ML-r2SCAN+rVV10 predicts that amorphous Sb52Ge31Se17 (remark: a learned potential made the glass) has a modulus of elasticity in tension of 36.6 GPa.
ML-r2SCAN+rVV10 gives amorphous S51Se29P20 (remark: a learned potential made the glass) a modulus of elasticity in tension of 11.7 GPa.